Compound	Space group	Method	Incompressibility [GPa]
OsCoNi4	Pmmm	ML-r2SCAN	243
Sb5Se5S2	P-3m1	ML-r²SCAN+rVV10	35.2